Surrogate-model predictions

With ML-estimated HSE06, we obtain for a Hf vacancy next to a Mn interstitial in monoclinic HfO2 (space group P21/c) (remark: shallow levels aren't counted) a transition level above valence band (-2/-3) of 4 eV.